These notes report only estimates from a machine-learned model of what the named methods would give, not calculations or measurements. Some random noise has been added.

Turning to orthorhombic Si2N2O in which the N monovacancy has captured Ru at an interstitial site, the ML-estimated HSE06 neutral-pair binding energy (positive when the pair is more stable than its separate neutral parts) amounts to about 6.4 eV.
The work of separation for Si2N2O(010) (sinoite structure) covered first with Zr impurities at 9.3e14 cm⁻² and then with In(101) (remark: not checked against measurements), according to ML-estimated r2SCAN, is 2.64 J/m².
The ML-estimated r2SCAN+rVV10 relaxed separation work for the Cd(0001)/ReB2(10-10) (rhenium diboride structure) interface after the addition of 2.8 P atoms per square nanometre (remark: this method has passed no lab check, and failed one on pairs that react) is 1.74 J/m².
What does ML-estimated HSE06 give for the stepwise interstitial binding energy of one O atom in an interstitial position attached to a cluster of two C substituted next to a vacancy in silicon (remark: all defects neutral)? 3.1 eV.
In this work, the pair stabilization energy (energy saved by combining two neutral defects into a neutral complex) for In occupying one Al site directly beside Nb substituting for Al in θ-Al2O3 at the ML-estimated HSE06 level is 1.3 eV.
If ML-estimated HSE06 is used for an interstitial Ti atom with the P-on-Sb substitution as its nearest neighbour in GaSb (remark: all defects neutral), the resulting defect-pair binding energy is 0.37 eV.
Result for Sb occupying one Si site and Cl on the Si sublattice on neighbouring sites in silicon (remark: all defects neutral), ML-estimated HSE06 level, binding energy: 1.07 eV.
Entry for the Zr_i defect with F on the Ge sublattice as its nearest neighbour in SiGe, ordered as zinc blende (the real alloy is random) (remark: all defects neutral): ML-estimated HSE06 binding energy = about 3.0 eV.
Evaluating the segregation energy (negative when the best interface site is more stable than a site inside the semiconductor) for one Nb atom in an interstitial position in the interfacial region of amorphous Ta0.9Nb0.1O2.5/Si(001) (remark: an idealized interface; a learned potential made the glass) with ML-estimated r2SCAN gives 0.0 eV.
Entry for interstitial Cl and one Ti atom in an interstitial position side by side in germanium: ML-estimated HSE06 neutral-pair binding energy (positive when the pair is more stable than its separate neutral parts) = about 0.4 eV.
The segregation energy per dopant atom that ML-estimated r2SCAN assigns to the TiAl/SiGe(110) heterointerface hosting P at a site normally held by Si (remark: an idealized interface) is -1.12 eV.
Within ML-estimated HSE06, the binding energy for a pair of adjacent defects in bulk 2H-WS2 comprising an extra Na atom between lattice sites and N at a site normally held by S (remark: all defects neutral) comes to 2.4 eV.
Method: ML-estimated r2SCAN; property: relaxed work of separation (impurity left on the energetically preferred surface); structure: the Sn(100)/rock salt-type TaN(110) interface with a sheet density of 1.1e15 S atoms per cm² (remark: not checked against measurements); value: about 1.07 J/m2.
The ML-estimated r2SCAN+rVV10 value of the relaxed work of separation (cost per unit area of detaching the film, with the impurity on the more favourable face) for the Rh(111)-on-ZrSiO4(100) (zircon structure) interface carrying 5.1 atoms of N per square nanometre (remark: this method failed a lab check: a work of adhesion's change between two substrates) is 0.8 J/m².
The ML-estimated r2SCAN functional places the interfacial work of separation (both surfaces relaxed, impurity retained by the one that binds it more strongly) for the Sr(001)-on-BaO-ended BaZrO3(001) (cubic perovskite structure) interface carrying 6.4e14 atoms/cm² of H (remark: not checked against measurements) at 0.7 J/m².
As for the TaIr3/Si(001) heterointerface hosting S at an interstitial site (remark: an idealized interface), the segregation energy (final minus initial energy as the dopant leaves the semiconductor interior for the best interface site) with ML-estimated r2SCAN comes out at about -1.5 eV.
